According to ML-r2SCAN+rVV10 with HSE06 band edges, N on Se's site in Sc2GeSe4 (space group Fd-3m) (remark: further charges may be stable) has a charge-state transition level (+/0) referenced to the VBM of 0.01 eV.

At the ML-DD-RSH-CAM level, a vacant As site (Va_As) in Ge2SbAs3 (space group Pbam) (remark: further charges may be stable) shows a charge-state transition level (+/0) referenced to the VBM of 0.29 eV.

According to ML-r2SCAN with HSE06 band edges, a vacant C site (Va_C) in CTiS4 (space group I4_1/a) (remark: further charges may be stable) has a charge-state transition level (+/0) referenced to the VBM of 0.46 eV.

At the ML-hybrid DFT (HSE06) level, substitutional Ce on the Li site (Ce_Li) in lithium orthothioborate (space group Pnma) (remark: further charges may be stable) shows a charge-state transition level (+/0) referenced to the VBM of 3.01 eV.

According to ML-r2SCAN with HSE06 band edges, a vacant Si site (Va_Si) in silicon nitride (space group R-3) (remark: further charges may be stable) has a charge-state transition level (+/0) referenced to the VBM of 1.11 eV.

At the ML-r2SCAN+rVV10 with HSE06 band edges level, a Se self-interstitial (Se_i) in Hg3BeSe4 (space group I-42m) (remark: further charges may be stable) shows a charge-state transition level (+/0) referenced to the VBM of 0.38 eV.

According to ML-r2SCAN+rVV10 with HSE06 band edges, interstitial H in HgZnSe2 (space group Pna21) (remark: further charges may be stable) has a charge-state transition level (+/0) referenced to the VBM of 1.06 eV.

At the ML-r2SCAN with HSE06 band edges level, a vacant Ta site (Va_Ta) in Sr4ScTaO8 (space group Cmmm) (remark: further charges may be stable) shows a charge-state transition level (+/0) referenced to the VBM of 0.91 eV.

According to ML-r2SCAN+rVV10 with HSE06 band edges, N on S's site in GeS2 (space group R-3m) (remark: further charges may be stable) has a charge-state transition level (+/0) referenced to the VBM of 0.72 eV.

At the ML-hybrid DFT (HSE06) level, H on O's site in CaBi2O(PO4)2 (space group Pnma) (remark: further charges may be stable) shows a charge-state transition level (+/0) referenced to the VBM of 3.60 eV.

At the ML-DD-RSH-CAM level, substitutional Ca on the Ba site (Ca_Ba) in BaW2PoO9 (space group P2_1) (remark: further charges may be stable) shows a charge-state transition level (+/0) referenced to the VBM of 1.42 eV.

At the ML-hybrid DFT (HSE06) level, a Si self-interstitial (Si_i) in strontium orthosilicate (space group Pbam) (remark: further charges may be stable) shows a charge-state transition level (+/0) referenced to the VBM of 4.02 eV.

At the ML-hybrid DFT (HSE06) level, substitutional N on the O site (N_O) in La4Zr3O12 (space group P1) (remark: further charges may be stable) shows a charge-state transition level (+/0) referenced to the VBM of 1.97 eV.

According to ML-hybrid DFT (HSE06), a vacant O site (Va_O) in Ca9Sn4Mo2O18 (space group Cmm2) (remark: further charges may be stable) has a charge-state transition level (+/0) referenced to the VBM of 0.86 eV.

At the ML-hybrid DFT (HSE06) level, a vacant O site (Va_O) in IrTa7O19 (space group P-6c2) (remark: further charges may be stable) shows a charge-state transition level (+/0) referenced to the VBM of 1.89 eV.

According to ML-r2SCAN with HSE06 band edges, an O self-interstitial (O_i) in bismuth phosphate (space group Pbcn) (remark: further charges may be stable) has a charge-state transition level (+/0) referenced to the VBM of 1.17 eV.

At the ML-r2SCAN with HSE06 band edges level, H in an interstitial position (H_i) in KCuCdTe2 (space group Pnma) (remark: further charges may be stable) shows a charge-state transition level (+/0) referenced to the VBM of 0.43 eV.

At the ML-r2SCAN with HSE06 band edges level, substitutional N on the O site (N_O) in K6Si2O7 (space group P2_1/c) (remark: further charges may be stable) shows a charge-state transition level (+/0) referenced to the VBM of 0.71 eV.

According to ML-r2SCAN with HSE06 band edges, substitutional F on the O site (F_O) in Sr4CeV2CoO12 (space group P-1) (remark: further charges may be stable) has a charge-state transition level (+/0) referenced to the VBM of 1.91 eV.

At the ML-r2SCAN+rVV10 with HSE06 band edges level, H in an interstitial position (H_i) in cadmium diarsenide (space group I4_122) (remark: further charges may be stable) shows a charge-state transition level (+/0) referenced to the VBM of 0.92 eV.

At the ML-hybrid DFT (HSE06) level, Zn on Mg's site in MgRh2O4 (space group Fd-3m) (remark: further charges may be stable) shows a charge-state transition level (+/0) referenced to the VBM of 0.01 eV.

At the ML-r2SCAN with HSE06 band edges level, interstitial Ra in Ra5CaO6 (space group C2/m) (remark: further charges may be stable) shows a charge-state transition level (+/0) referenced to the VBM of 3.20 eV.

According to ML-hybrid DFT (HSE06), substitutional N on the O site (N_O) in Sr2CuGaO3S (space group P4/nmm) (remark: further charges may be stable) has a charge-state transition level (+/0) referenced to the VBM of 0.01 eV.

At the ML-r2SCAN+rVV10 with HSE06 band edges level, a vacant Se site (Va_Se) in BaSbSe3 (space group P2_1/c) (remark: further charges may be stable) shows a charge-state transition level (+/0) referenced to the VBM of 0.22 eV.

At the ML-r2SCAN with HSE06 band edges level, a vacant F site (Va_F) in FrRb5F6 (space group C2/m) (remark: further charges may be stable) shows a charge-state transition level (+/0) referenced to the VBM of 5.64 eV.

At the ML-hybrid DFT (HSE06) level, U at the Zn position in zinc selenogallate (ZnGa2Se4) (space group I-4, no. 82) (remark: further charges may be stable) shows a charge-state transition level (+/0) referenced to the VBM of 2.12 eV.

According to ML-r2SCAN with HSE06 band edges, a vacant Se site (Va_Se) in calcium selenide (space group R3m) (remark: further charges may be stable) has a charge-state transition level (+/0) referenced to the VBM of 2.43 eV.

At the ML-r2SCAN with HSE06 band edges level, substitutional F on the S site (F_S) in Li2MgUS4 (space group P2/m) (remark: further charges may be stable) shows a charge-state transition level (+/0) referenced to the VBM of 1.60 eV.

At the ML-r2SCAN with HSE06 band edges level, a vacant Ge site (Va_Ge) in zinc germanium phosphide (space group P-1) (remark: further charges may be stable) shows a charge-state transition level (+/0) referenced to the VBM of 0.27 eV.

At the ML-DD-RSH-CAM level, a N self-interstitial (N_i) in SrOsN2 (space group R-3m) (remark: further charges may be stable) shows a charge-state transition level (+/0) referenced to the VBM of 0.50 eV.

According to ML-hybrid DFT (HSE06), a vacant In site (Va_In) in Ga3InO6 (space group Cmc2_1) (remark: further charges may be stable) has a charge-state transition level (+/0) referenced to the VBM of 1.24 eV.

At the ML-r2SCAN with HSE06 band edges level, Ga on Cu's site in CuMg2GaS4 (space group I-4) (remark: further charges may be stable) shows a charge-state transition level (+/0) referenced to the VBM of 1.81 eV.